Neural-network predictions (not calculations):

1. W₁₄Pt₂Pd₈CoBa₇O₄₈ in Pmm2, no. 25, T = 300 K: ML-DFT (r2SCAN) thermal-conductivity-weighted median phonon group velocity 2.25 km/s
2. Cs5ScTe4 in Pmmn, at 300 K: ML-DFT (r2SCAN) thermal-conductivity-weighted median phonon group velocity 1.046 km/s
3. YAuOSe in P21, at 300 K: ML-DFT (r2SCAN) thermal-conductivity-weighted median phonon group velocity 1.73 km/s
4. AcPbO₂Br in I4mm, no. 107, T = 300 K: ML-DFT (r2SCAN) thermal-conductivity-weighted median phonon group velocity 1.71 km/s
5. Mn₂TeMoO₆ in Cc, no. 9, T = 300 K: ML-r²SCAN+U thermal-conductivity-weighted median phonon group velocity 2.47 km/s
6. Ba₃Ge₂ThO₉ in P1, no. 1, T = 300 K: ML-DFT (r2SCAN) thermal-conductivity-weighted median phonon group velocity 2.10 km/s
7. AlGaBaTe₂Se₂ in P1, no. 1, T = 300 K: ML-r²SCAN+rVV10 thermal-conductivity-weighted median phonon group velocity 1.52 km/s
8. CrAmO₃ in Pnma, no. 62, T = 300 K: ML-r²SCAN+U thermal-conductivity-weighted median phonon group velocity 2.74 km/s
9. MnSr₃K₂S₆ in I4/mcm, no. 140, T = 300 K: ML-r²SCAN+rVV10 thermal-conductivity-weighted median phonon group velocity 2.30 km/s
10. Lu₃O₂F₅ in Pnma, no. 62, T = 300 K: ML-DFT (r2SCAN) thermal-conductivity-weighted median phonon group velocity 2.35 km/s
11. GaSrGeN₃ in P2₁, no. 4, T = 300 K: ML-DFT (r2SCAN) thermal-conductivity-weighted median phonon group velocity 3.50 km/s
12. BiGaCa₂Se₅ in Cmc2₁, no. 36, T = 300 K: ML-r²SCAN+rVV10 thermal-conductivity-weighted median phonon group velocity 1.65 km/s
13. K4Al4PH4N3 in P63mc, at 300 K: ML-DFT (r2SCAN) thermal-conductivity-weighted median phonon group velocity 3.11 km/s
14. Sm2O2S in P-3m1, at 300 K: ML-DFT (r2SCAN) thermal-conductivity-weighted median phonon group velocity 2.71 km/s
15. Ba₂Se₃ in I4₁md, no. 109, T = 300 K: ML-r²SCAN+rVV10 thermal-conductivity-weighted median phonon group velocity 1.50 km/s
16. mercuric fluoride (HgF₂) in Pa-3, no. 205, T = 300 K: ML-r²SCAN+U thermal-conductivity-weighted median phonon group velocity 1.55 km/s
17. manganese hexafluorozirconate (MnZrF₆) in R-3, no. 148, T = 300 K: ML-r²SCAN+U thermal-conductivity-weighted median phonon group velocity 2.30 km/s
18. palladium sulfide (PdS) in P4₂/mmc, no. 131, T = 300 K: ML-DFT (r2SCAN) thermal-conductivity-weighted median phonon group velocity 2.82 km/s
19. Rb4Yb3InS8 in P63/mcm, at 300 K: ML-r²SCAN+rVV10 thermal-conductivity-weighted median phonon group velocity 1.92 km/s
20. NiBaTeO₆ in P312, no. 149, T = 300 K: ML-r²SCAN+U thermal-conductivity-weighted median phonon group velocity 2.70 km/s
21. MgF2 in P42/mnm, at 300 K: ML-r²SCAN+U thermal-conductivity-weighted median phonon group velocity 3.84 km/s
22. In₂AgPTe₂ in Cmc2₁, no. 36, T = 300 K: ML-r²SCAN+rVV10 thermal-conductivity-weighted median phonon group velocity 1.49 km/s
23. Sr₃TeO₂ in P-3m1, no. 164, T = 300 K: ML-r²SCAN+rVV10 thermal-conductivity-weighted median phonon group velocity 2.24 km/s
24. CsNiMnF5 in Imma, at 300 K: ML-r²SCAN+U thermal-conductivity-weighted median phonon group velocity 1.99 km/s
25. TlSbO₅ in C2/c, no. 15, T = 300 K: ML-r²SCAN+U thermal-conductivity-weighted median phonon group velocity 2.38 km/s
26. RhCrF6 in I213, at 300 K: ML-r²SCAN+U thermal-conductivity-weighted median phonon group velocity 3.38 km/s
27. KTi3O8 in C2/m, at 300 K: ML-r²SCAN+U thermal-conductivity-weighted median phonon group velocity 2.80 km/s
28. Bi₃AlSb₄ in P-43m, no. 215, T = 300 K: ML-r²SCAN+rVV10 thermal-conductivity-weighted median phonon group velocity 1.34 km/s
29. In₄CdAs₄S in R3m, no. 160, T = 300 K: ML-r²SCAN+rVV10 thermal-conductivity-weighted median phonon group velocity 2.05 km/s
30. ordered Ba₀.₇₅Ca₀.₂₅Te in P3₂, no. 145, T = 300 K: ML-r²SCAN+rVV10 thermal-conductivity-weighted median phonon group velocity 1.52 km/s
31. RaSbF₅ in Pbcm, no. 57, T = 300 K: ML-DFT (r2SCAN) thermal-conductivity-weighted median phonon group velocity 1.56 km/s